Estimates for ideal, clean interfaces

When P21212 Pd7Se4(100) on R-3 ZnSnF6(01-12) is calculated with estimated r²SCAN+rVV10 (remark: this method failed a lab check: work of separation), the work of separation is 0.56 J/m². We ran estimated r²SCAN+rVV10 on Ca(111) on CaSnO3(001) (orthorhombic perovskite structure) (remark: this method failed a lab check: a work of adhesion's change between two substrates) and found that its work of separation is 3.23 J/m². We ran estimated r²SCAN+rVV10 on the IrGe(001)/Cr5B3(101) interface and found that its work of separation is 4.31 J/m². When the AlN(11-20)/SrCaSi(001) interface is calculated with estimated r²SCAN+rVV10, the work of separation is 1.09 J/m². When P6/mmm AlB2(10-12) on P-3m1 Co2AlSi2(01-11) is calculated with estimated r²SCAN+rVV10, the work of separation is 2.53 J/m². We ran estimated r²SCAN+rVV10 on the NiSi2(111)/K3P(0001) interface (remark: this method failed a lab check: work of separation) and found that its work of separation is 0.73 J/m². When P-31c Ti6O(0001) on Fm-3m PbSe(110) is calculated with estimated r²SCAN+rVV10 (remark: this method failed a lab check: work of separation), the work of separation is 2.32 J/m². We ran estimated r²SCAN+rVV10 on Pm-3m TiRe(100) on Pm-3m VRh3(100) and found that its work of separation is 5.68 J/m². When the NbIr(101)/AlSb(110) interface is calculated with estimated r²SCAN+rVV10 (remark: this method failed a lab check: work of separation), the work of separation is 2.2 J/m². We ran estimated r²SCAN+rVV10 on W2B(101) with a Pd(111) overlayer (remark: this method has passed no lab check, and failed one on pairs that react) and found that its work of separation is 4.8 J/m². We ran estimated r²SCAN+rVV10 on the CrO2(110)/Na3OCl(110) interface (remark: this method failed a lab check: work of separation) and found that its work of separation is 1.07 J/m². When the δ-NbN(100)/Cu2CdSiTe4(103) interface is calculated with estimated r²SCAN+rVV10 (remark: this method failed a lab check: work of separation), the work of separation is 1.02 J/m². We ran estimated r²SCAN+rVV10 on P6/mmm ScB2(0001) on I4/mcm TiSb2(101) and found that its work of separation is 2.8 J/m². We ran estimated r²SCAN+rVV10 on the Ca2AsI(10-14)/NaCl(100) interface and found that its work of separation is 0.33 J/m². When the NbIr3(111)/Ir(111) interface is calculated with estimated r²SCAN+rVV10, the work of separation is 6.05 J/m². When the WSe2(0001)/Ca3GeO(110) interface is calculated with estimated r²SCAN+rVV10, the work of separation is 0.71 J/m².